Estimates from a network trained on simulations

ML-r2SCAN run on LaYCu (Pmm2) finished: lowest plasmon = 11.5 eV
ML-r2SCAN run on KPtGe2 (P4/mnc) finished: lowest plasmon = 12.3 eV